Learned estimates of DFT results for possibly hypothetical materials.

ML-r²SCAN gives ordered InAl2Cd0.5Zn1.5 in #115 an ε′(633 nm) of -28.4.
ML-r²SCAN predicts that AlMo3Ni2Tb3 in #8 (remark: 4f moments left out) has a μ_0M_s of 0.028 T.